| Formula | Space group | System | Method | Remark | (1+/0) defect level above the top of the valence band [eV] |
|---|---|---|---|---|---|
| tetragonal Cd2SnGeP4 | I-4, tetragonal | substitutional Y on the Cd site | ML-HSE06 hybrid DFT | further charges may be stable | 1.43 |
| Zn2SiS2 | Pmn21 | C on S's site | ML-HSE06 hybrid DFT | further charges may be stable | 0.13 |